# Surrogate-model predictions for materials that may not exist (not first-principles results)

crystal  space group  theory  highest plasma frequency [eV]
TcMoNb₂B₆  Amm2  ML-r2SCAN  5.39
Hf2Ta  I4/mmm  ML-r2SCAN  5.71
VInMn₄  R3̄m  ML-r2SCAN  3.39
Ag₂BaP₂  I4/mmm  ML-r2SCAN  2.36
ZnPt₂W  P4/mmm  ML-r2SCAN  6.07
TbSc₄Al₂Ge₃Au₃  R3̄m  ML-r2SCAN  2.48
Pd₇Mg₃  C2/m  ML-r2SCAN  4.41
AlAu₂Sc₆  Immm  ML-r2SCAN  1.73